Estimates, from a fitted model

Columns: ML-estimated formation enthalpy per atom [eV/atom]; ML-estimated modulus of rigidity [GPa]; ML-estimated thermal conductivity [W/(m K)]
Hf3Ni3Pt5Rh: -0.91 110 12
Sc3InAg12Ce: -0.25 32 20
O₄SeSn: -1.37 19 3.1
Cs3Li3In2CoF15: -2.88 17 1.0
C₉Cr₄Tb₄Zn₆: -0.30 79 6.1
AgFe: 0.25 42 52
TiH₁.₄₂Br₀.₀₈: -0.51 57 9
Gd3SbO7: -3.24 80 1.7